1. CaLaMgNbO<sub>6</sub> (010) (space group Pc, monoclinic): ML-DFT-r2SCAN ionisation energy 6.24 eV
2. Al2RhHfLaO8 (space group C2), (100) surface: ML-DFT-r2SCAN ionisation energy 4.82 eV
3. CaLaAl<sub>3</sub>O<sub>7</sub> (10-1) (space group P2<sub>1</sub>, monoclinic): ML-DFT-r2SCAN ionisation energy 6.23 eV
4. ordered MgTe<sub>0.25</sub>S<sub>0.75</sub> (010) (space group Pmn2<sub>1</sub>, orthorhombic): ML-DFT-r2SCAN ionisation energy 6.30 eV
5. Ca<sub>4</sub>MnO<sub>5</sub> (0001) (space group P6<sub>3</sub>/mmc, hexagonal): ML-r2SCAN+U ionisation energy 3.96 eV
6. Sn<sub>5</sub>S<sub>6</sub> (001) (space group P-1, triclinic): ML-DFT-r2SCAN ionisation energy 5.19 eV
7. MgSc<sub>2</sub>Al<sub>2</sub>WO<sub>10</sub> (001) (space group Cm, monoclinic): ML-DFT-r2SCAN ionisation energy 6.88 eV
8. RbZnBSb<sub>2</sub> (112) (space group I-4m2, tetragonal): ML-r2SCAN+rVV10 ionisation energy 3.72 eV
9. ZnAs<sub>2</sub> (010) (space group Pna2<sub>1</sub>, orthorhombic): ML-r2SCAN+rVV10 ionisation energy 5.00 eV
10. ZnB2O4 (space group R-3), (10-17) surface: ML-DFT-r2SCAN ionisation energy 6.90 eV
11. La<sub>2</sub>NiAlO<sub>6</sub> (100) (space group Cmm2, orthorhombic): ML-DFT-r2SCAN ionisation energy 5.71 eV
12. Cd2SnO4 (space group Pbam), (211) surface: ML-DFT-r2SCAN ionisation energy 6.07 eV